ML-r2SCAN+rVV10 predicts that Ge6H4N2O3 [P1] has a hole effective mass of 1.25 m_0. ML-r2SCAN+rVV10 predicts that Cd(0001)/Ta2Si(112) (remark: this method failed a lab check) has a work of separation of 2.15 J/m². ML-DFT-r2SCAN gives InB4O7 [Pmn21] (remark: without LO-TO splitting) a highest-frequency Γ mode without LO–TO splitting of 1286 cm-1. ML-DFT-HSE06 gives the (011) surface of C4H8K2P4NiY10 [P21/c] (from the bulk band edges) an ionization potential of 3.46 eV. ML-DFT-r2SCAN gives KNP2O8 [P-3, No. 147] a hole effective mass of 5.7 m_0. ML-DFT-HSE06 predicts that Ti2AlAg2MoN2 [C2, No. 5] has an estimated bandgap of 0.00 eV. ML-r2SCAN+rVV10 predicts that Rb2LuScS4 [P-3m1] has an electron effective mass m* of 0.67 m_0. ML-r2SCAN+rVV10 with HSE06 band edges predicts that Pd(111)/LiF(110) has an n-type Schottky barrier of 6.49 eV. ML-r2SCAN+rVV10 with HSE06 band edges gives the P6_3/mmc Ta4AlC3(0001)/P2_13 OsSi(110) contact (remark: this method failed a lab check) an n-type Schottky barrier of 0.70 eV. ML-DFT-r2SCAN gives K2Na3B3 [P-3m1, No. 164] a bulk modulus B of 13.2 GPa. ML-DFT-HSE06 predicts that the (102) surface of Ca2Cr2O7 [P-1] (from the bulk band edges) has an ionization potential of 6.60 eV. ML-DFT-r2SCAN predicts that Bi2MnRhO8 [Cmmm, No. 65] has an estimated bandgap of 0.00 eV.